# Values estimated by a neural network for real and hypothetical materials (not calculations)

* GaHf on amorphous HfO2 with 2 O/nm² between them: ML-DFT-r2SCAN (remark: a learned potential made the glass) unrelaxed work of separation 3.24 J/m²
* film of AuCd on amorphous HfSiO$_4$: ML-DFT-r2SCAN (remark: a learned potential made the glass) unrelaxed work of separation 0.40 J/m²
* film of Mo$_3$Nb on amorphous Al$_2$O$_3$: ML-DFT-r2SCAN (remark: a learned potential made the glass) unrelaxed work of separation 2.42 J/m²
* film of crystalline Ti$_3$ScN$_4$ on amorphous Al$_2$O$_3$: ML-DFT-r2SCAN (remark: a learned potential made the glass) unrelaxed work of separation 1.25 J/m²
* film of Nb$_3$Zn on amorphous HfO$_2$: ML-DFT-r2SCAN (remark: a learned potential made the glass) unrelaxed work of separation 2.21 J/m²
* film of largely disordered HfY on amorphous Al$_2$O$_3$, with 7 O/nm² at the interface: ML-DFT-r2SCAN (remark: a learned potential made the glass) unrelaxed work of separation 3.12 J/m²
* film of crystalline Ir$_3$Tc on amorphous Al$_2$O$_3$: ML-DFT-r2SCAN (remark: a learned potential made the glass) unrelaxed work of separation 1.53 J/m²
* film of W$_3$Sn on amorphous HfO$_2$: ML-DFT-r2SCAN (remark: a learned potential made the glass) unrelaxed work of separation 0.74 J/m²